Neural-network predictions for known or invented materials (not simulated directly):

At the ML-r2SCAN+rVV10 level, hexagonal AlLa2 (P6/mmm) shows a bulk elastic modulus of 42 GPa.